Output of a DFT surrogate for possibly hypothetical materials

an ML model of the study of adsorption in HSE06+D4 (starting from r2SCAN's structures) predicts that the (110) surface of ScW [Pm-3m] has an adsorption energy ΔE_H calculated with HSE06+D4 of -1.22 eV. ML-RPBE predicts that tetragonal Ir₃Si(101) [I4/mcm] has a ΔE_ads(CO) at the RPBE level of -2.05 eV. an ML model of the study of adsorption in HSE06 (starting from r2SCAN+rVV10's structures) predicts that tetragonal Zr₄Zn(110) [I4/m] has a H adsorption energy (HSE06) of -1.09 eV. an ML model of the study of adsorption in HSE06 (starting from r2SCAN's structures) predicts that orthorhombic Sc₂Mo₃O₁₂(001) has a N adsorption energy (HSE06) of 2.99 eV. an ML model of the study of adsorption in HSE06+D4 (starting from r2SCAN's structures) gives hexagonal Li₂CuVO₄(12-30) [P-6] an E_ads of CO (HSE06+D4) of -0.84 eV. ML-r²SCAN predicts that rhombohedral Mn₂AuC(01-15) [R-3m] has a r2SCAN-calculated adsorption energy E_ads for CO of -1.25 eV. ML-r²SCAN gives the (010) surface of Mg2Rh3 [Cmce] a r2SCAN-calculated adsorption energy E_ads for CH₃ of 0.35 eV. an ML model of the study of adsorption in HSE06+D4 (starting from r2SCAN's structures) gives hexagonal HfNbMn₄(10-13) [P6₃mc] an adsorption energy ΔE_H calculated with HSE06+D4 of -1.12 eV.